Task: estimate the ML-r2SCAN+rVV10 result for F-43m ZnS(110) on Fddd SrN6(113) (remark: this method failed a lab check).
Answer: work of separation 0.58 J/m²

Q: What does ML-r²SCAN give for amorphous SiO2/HfO2 with an oxide layer of 75% Nb and 25% Ce (remark: a learned potential made the glass; this method failed a lab check; the HfO2 is largely crystalline)?
A: The threshold-voltage change (ΔVTH) is -0.384 V.

Q: What does ML-r2SCAN+rVV10 give for the (0 1 0) surface of triclinic LaGa3Te6 (space group No. 2)?
A: The surface energy σ is 0.30 J/m².

Q: What does ML-r²SCAN give for TiCr2 on BAs(110)?
A: The interface energy is 0.60 J/m².

Q: What does ML-r²SCAN give for orthorhombic K3TaAs2B6O18 (space group No. 31)?
A: The clamped-ion permittivity ε∞ computed with the r2SCAN functional is 2.63.

Task: estimate the ML-r²SCAN result for tetragonal K2GaCl5 (space group No. 123).
Answer: electron effective mass m* 0.61 mₑ

Task: estimate the ML-r2SCAN+rVV10 with HSE06 band edges result for P63/mmc Zr(0001) on I-42d ZnSiAs2(110) (remark: this method failed a lab check).
Answer: Ec − EF at the interface 0.83 eV

Q: What does ML-r²SCAN give for ScNbCoAl3 (space group P63mc)?
A: The predicted band gap Eg is 0.00 eV.

Q: What does ML-r2SCAN+rVV10 with HSE06 band edges give for GaSb(110) (F-43m) deposited on TbN(100) (Fm-3m) (remark: 4f levels left out)?
A: The barrier height for holes going from the film to the substrate is 0.71 eV.

Task: estimate the ML-HSE06 + SOC result for the Al0.9375Ga0.0625As0.3125P0.6875/AlP interface grown on GaAs(001) (remark: this method failed a lab check).
Answer: barrier height for holes going from the first layer to the second layer 0.17 eV

Task: estimate the ML-r2SCAN+rVV10 result for triclinic C10H8Br2Fe (space group No. 2).
Answer: electron effective mass m* 7.0 mₑ

Task: estimate the ML model of a learned potential result for amorphous Ge0.2Sb0.11Se0.34S0.35.
Answer: mass density ρm 3.60 g/cm³

Q: What does ML-r²SCAN give for Zr3Fe3Sn3Te4Se2 (space group F-43m)?
A: The static εr is 32.2.

Q: What does ML-r2SCAN+rVV10 give for the (1 3 0) surface of tetragonal Pb2MoO4(SO4) (space group No. 82) (from the bulk band edges)?
A: The ionisation energy is 7.22 eV.

Q: What does ML-r2SCAN+rVV10 give for amorphous In74Zn21Hf5 oxide (remark: a learned potential made the glass)?
A: The material density is 6.86 g/cm³.

Q: What does ML-r²SCAN give for rhombohedral Hf6BiS (space group No. 155)?
A: The bulk modulus is 121 GPa.

Q: What does ML-r²SCAN give for cubic NiMg3 (space group No. 221)?
A: The shear modulus is 28.8 GPa.

Q: What does ML-r2SCAN with HSE06 band edges give for Rh on N's site in Ca3InN3 (space group P63/m) (remark: further charges may be stable)?
A: The (0/+1) CTL above the VBM is 1.03 eV.

Task: estimate the ML-r2SCAN+rVV10 result for a film of YPd3(100) (Pm-3m) on V(110) (Im-3m) (remark: this method failed a lab check).
Answer: work of separation 4.72 J/m²

Task: estimate the ML-r2SCAN+rVV10 result for Pd(001) deposited on GaPO4(01−12) (berlinite type) (remark: this method failed a lab check).
Answer: work of separation 0.93 J/m²

Q: What does ML-r²SCAN give for the (1 1 -1) surface of monoclinic Sr2FeTaO6 (space group No. 14)?
A: The surface energy σ is 1.27 J/m².

Task: estimate the ML-r²SCAN result for the (0 1 -1) surface of triclinic CuPbF6 (space group No. 2) (from the bulk band edges).
Answer: ionisation energy 8.50 eV

Q: What does ML-r²SCAN give for the 6H-SiC(000-1)–Y3Si5 interface?
A: The interface energy is 1.64 J/m².

Task: estimate the ML-HSE06 + SOC result for the Al0.125Ga0.875As0.5625Sb0.4375/ZnSe interface grown on Al0.9375Ga0.0625P(001) (remark: this method failed a lab check).
Answer: barrier height for electrons going from the first layer to the second layer 0.03 eV